Compound & Space group & System & Method & Remark & Result \\
\hline
perovskite dysprosium chromite & - & - & ML-GW (G0W0@r²SCAN) & 4f levels left out & predicted Eg 3.9 eV \\
BaNb2MoO6 & Cmcm & - & ML-HSE06 & - & predicted Eg 2.0 eV \\
R-3 CaPtF6(12-32) with an I4/mcm AgAuF4(110) overlayer & - & - & ML-r²SCAN+rVV10 with HSE06 band edges & - & valence band discontinuity ΔEv (positive if higher in AgAuF4) 1.1 eV \\
Li3InBi2O6 & C2/c & (101) surface & ML-RPBE & - & adsorption energy of OH calculated with the RPBE functional 1.2 eV \\
Fm-3m SrF2(110) with a Fm-3m K2Te(110) overlayer & - & - & ML-r²SCAN+rVV10 with HSE06 band edges & - & valence band discontinuity ΔEv (positive if higher in K2Te) 5.0 eV \\
amorphous SiO2/HfO2 interface modified by an oxide layer of 75 at.% Mg and 25 at.% Gd on a cation basis & - & - & ML-r2SCAN & a learned potential made the glass; this method failed a lab check; the HfO2 is largely crystalline & threshold voltage shift -0.38 V \\
Rh(001) on Al2O3(100) (β-gallia structure) & - & - & ML-r²SCAN+rVV10 & this method failed a lab check & W_sep 0.9 J/m2 \\
InxAl1−xAs (x = 0.9375)–In0.8125Al0.1875As0.9375Sb0.0625 heterointerface on a (001) GaSb substrate & - & - & ML-HSE06 + spin-orbit coupling & this method failed a lab check & conduction band discontinuity ΔEc (positive if higher in In0.8125Al0.1875As0.9375Sb0.0625) 0.1 eV \\